Machine-learning estimates for real and hypothetical materials (not calculations).

We ran ML-r2SCAN on In₅CdY₉Te₁₈S₄ [#11] and found that its formation enthalpy is -1.31 eV per atom.
When Ga₄Y₄La₃H [#1] is calculated with ML-r2SCAN, the estimated bandgap is 0.00 eV.
We ran ML-r2SCAN on Al₈Cr₄Ho(107) [#139] and found that its γ_surf is 1.68 J/m^2.
We ran ML-r2SCAN on Ba3Sm4O9 [C2/m] and found that its static relative permittivity is 27.7.